Estimates, from a fitted model

For each compound: ML-estimated band-gap energy [electronvolts]; ML-estimated Debye θ [kelvin]; ML-estimated point of fusion [K]
K2Ti3Bi2O10 (No. 139), 3.21 391 1387
KSnI2.4Cl0.6, 2.02 126 603
Cs0.9Na0.1LiSe, 3.15 193 1033
Sc2Li2ZnSeS4, 2.37 352 1481
RbCrCuF6, 3.13 297 1076
CuGa0.9In0.1Te2, 1.26 224 1078
Bi0.36Sc1.64Te3, 0.42 217 1444
MnCr1.96Co0.04O4, 2.79 557 2324
CsScSe1.5Ir0.5O6 (No. 62), 2.91 269 1242
CdBrCl, 5.03 163 816
Ba3.6Sr0.4Ga5CuSe12, 1.95 213 1262
LiAlCdO3, 4.38 459 1620
Lu5N3O22Ta6Ti2, 2.69 400 1914
Cs2Ga2Te4PdSe2, 1.11 147 940
K1.92Rb0.08Ag2SnSe4, 1.91 160 966
Cu3NbS3.44Se0.56, 2.45 287 1383
CeMn2O5, 1.64 465 1843
Ag2ZnGe0.5Sn0.5S4, 2.17 245 1185
Nd4Al2Ru4O17, 0.53 479 1815
LiAlCd2Se4, 2.76 220 1292
Nd3HPbBr4O4, 3.81 210 1266
SrYCuS3, 2.55 304 1567
KS2H3O6, 6.60 278 469
Ge2As2O4S, 3.05 265 863